# Learned estimates of DFT results for real and hypothetical materials

At the ML-DFT-r2SCAN level, the V-Ir compound V3Ir (space group Immm) shows a resistivity–mean free path product along the best axis of 10.2 ×10⁻¹⁶ Ω m².
According to ML-DFT-r2SCAN, the Sr-Fe-Sn compound Sr2FeSn3 (space group Cm) has a resistivity–mean free path product along the best axis of 40.5 ×10⁻¹⁶ Ω m².
According to ML-DFT-r2SCAN, MgNi2Sn2 (space group P-3m1) has a resistivity–mean free path product along the best axis of 15.1 ×10⁻¹⁶ Ω m².
At the ML-DFT-r2SCAN level, Rh2NbSi (rhodium niobium silicide) (space group P4/mmm) shows a resistivity–mean free path product along the best axis of 10.5 ×10⁻¹⁶ Ω m².
At the ML-DFT-r2SCAN level, CaMn15Al12V3Ir3 (space group P3m1) shows a resistivity–mean free path product along the best axis of 25.9 ×10⁻¹⁶ Ω m².
At the ML-DFT-r2SCAN level, Ca8Hf2NiMo4As4 (space group P-3m1) shows a resistivity–mean free path product along the best axis of 25.8 ×10⁻¹⁶ Ω m².
According to ML-DFT-r2SCAN, SmGd3HfTi3Ge4 (space group Amm2) has a resistivity–mean free path product along the best axis of 24.5 ×10⁻¹⁶ Ω m².
At the ML-r2SCAN+rVV10 level, Ba8CuAu3 (space group R-3m) shows a resistivity–mean free path product along the best axis of 30.0 ×10⁻¹⁶ Ω m².
At the ML-DFT-r2SCAN level, Pt9Sn3B5 (platinum tin boride) (space group P-62m) shows a resistivity–mean free path product along the best axis of 18.6 ×10⁻¹⁶ Ω m².
According to ML-DFT-r2SCAN, the Ca-Au-Al compound Ca2Au2Al (space group P31m) has a resistivity–mean free path product along the best axis of 13.7 ×10⁻¹⁶ Ω m².
According to ML-DFT-r2SCAN, Dy2Y3Zr3Al3Ag24 (space group I-4m2) has a resistivity–mean free path product along the best axis of 19.0 ×10⁻¹⁶ Ω m².
At the ML-DFT-r2SCAN level, Y3S4 (yttrium sulfide) (space group C2/m) shows a resistivity–mean free path product along the best axis of 22.7 ×10⁻¹⁶ Ω m².
At the ML-DFT-r2SCAN level, SrYNb6C6 (space group P321) shows a resistivity–mean free path product along the best axis of 22.4 ×10⁻¹⁶ Ω m².
At the ML-DFT-r2SCAN level, the Ba-Sr-Ca-Sn compound Ba2SrCa12Sn (space group P-3m1) shows a resistivity–mean free path product along the best axis of 40.7 ×10⁻¹⁶ Ω m².
At the ML-DFT-r2SCAN level, Sr2LuHfO6 (strontium lutetium hafnium oxide) (space group C2/m) shows a resistivity–mean free path product along the best axis of 30.1 ×10⁻¹⁶ Ω m².
According to ML-DFT-r2SCAN, Ni4Sn7P (space group Cmce) has a resistivity–mean free path product along the best axis of 16.5 ×10⁻¹⁶ Ω m².